# Output of a DFT surrogate for possibly hypothetical materials (not calculations)

| crystal | symmetry | system | method | remark | result |
|---|---|---|---|---|---|
| GaN channel with an a-Y0.6Nb0.4O1.9 dielectric | - | - | ML-r²SCAN with hybrid band edges | a learned potential made the glass; this method failed a lab check | conduction-band offset ΔEc (insulator relative to the semiconductor) 1.15 eV |
| cubic LiCl(100)/rhombohedral CaCN2(01-12) | - | - | ML-r²SCAN+rVV10 with HSE06 band edges | - | valence band offset of the film with respect to the substrate -1.85 eV |
| β-Ga1.5Al0.5O3/β-Al0.25In0.25Ga1.5O3 interface on a (001) β-Al0.5Ga1.5O3 substrate | - | - | an ML model of a dielectric-dependent hybrid + SOC | this method failed a lab check | conduction band offset of the second layer with respect to the first layer -0.42 eV |
| ordered TiW2Se4.5S4.5 | #15 | - | ML-HSE06, on the structure from r²SCAN+rVV10 | - | high-frequency dielectric constant (HSE06) 8.2 |
| β-Ga1.5In0.5O3/β-Ga2O3 interface on a (001) β-Al0.75In0.25GaO3 substrate | - | - | an ML model of a dielectric-dependent hybrid + SOC | this method failed a lab check | conduction band offset of the second layer with respect to the first layer 0.33 eV |
| Mo3Ru | #71 | (015) surface plane | ML-r2SCAN | - | electron work function 4.25 eV |
| Ba2VN3 | #6 | (100) surface plane, from the bulk band edges | ML-r2SCAN | - | E_vac − E_VBM 2.03 eV |
| C5H5N6AgO | #14 | - | ML-r²SCAN+rVV10 | - | CBM effective mass 5.5 m_0 |
| CdGe14As | #216 | - | ML-r2SCAN | - | formation energy from the elements 0.09 eV per atom |
| tetragonal Ag2BaGeS4(001) with a cubic LaP(100) overlayer | - | - | ML-r²SCAN+rVV10 | this method failed a lab check | work of separation per unit area 0.70 J/m² |
| ordered BeSe0.5S0.5 | #115 | N_S, in the growth environment that most promotes this defect | ML-r²SCAN with HSE06 band edges | further charges may be stable | midgap formation energy 1.20 eV |
| K(110) on fluorite-type ThO2(111) | - | - | ML-r²SCAN+rVV10 with HSE06 band edges | - | n-type SBH 1.07 eV |
| Y2O2Se | #194 | Se_O | ML-r²SCAN with HSE06 band edges | further charges may be stable | (+/0) level relative to the valence band maximum 0.16 eV |
| Pm-3m TmTl(110) on Fm-3m Rb2O(111) | - | - | ML-r²SCAN+rVV10 | this method failed a lab check | work of separation per unit area 0.39 J/m² |
| Mo(110) on Ta-terminated aluminium diboride-type TaB2(0001) | - | - | ML-r²SCAN+rVV10 | this method failed a lab check | interface separation energy 5.82 J/m² |
| K3NaHf2Te4Se2 | C2/m | - | ML-r2SCAN | - | mh 0.52 m_0 |